# Properties predicted by machine learning for real and hypothetical materials

| Crystal | Theory | Remark | Electron barrier height [eV] |
|---|---|---|---|
| Pa-3 CuS2(100) on Pna21 BiInO3(110) | ML-r2SCAN+rVV10 with HSE06 band edges | this method failed a lab check | 2.24 |